{"compound": "byströmite (MgSb₂O₆)", "system": "(100) face, from the bulk band edges", "method": "ML-r2SCAN+U", "ionization potential [eV]": 8.75}
{"compound": "Co₂P₃O₁₀(010) surface", "space_group": "#15", "system": "from the bulk band edges", "method": "ML-r2SCAN+U", "ionization potential [eV]": 7.73}
{"compound": "C₂H₆MnO₆(100) surface", "space_group": "#14", "system": "from the bulk band edges", "method": "ML-r2SCAN+U", "ionization potential [eV]": 5.26}
{"compound": "Cs₂PtI₆(331) surface", "space_group": "#225", "system": "from the bulk band edges", "method": "ML-r2SCAN+rVV10", "ionization potential [eV]": 5.93}
{"compound": "AlSi₂As(102) surface", "space_group": "#122", "system": "from the bulk band edges", "method": "ML-HSE06 hybrid DFT", "ionization potential [eV]": 5.40}
{"compound": "Li2CdGeTe3Se", "space_group": "Cm", "system": "(010) surface, from the bulk band edges", "method": "ML-HSE06 hybrid DFT", "ionization potential [eV]": 5.90}
{"compound": "Li5AgIn4Al2Te12", "space_group": "C2", "system": "(101) surface, from the bulk band edges", "method": "ML-r2SCAN meta-GGA", "ionization potential [eV]": 5.58}
{"compound": "Sb₂SeS₂(10-14) surface", "space_group": "#166", "system": "from the bulk band edges", "method": "ML-HSE06 hybrid DFT", "ionization potential [eV]": 5.08}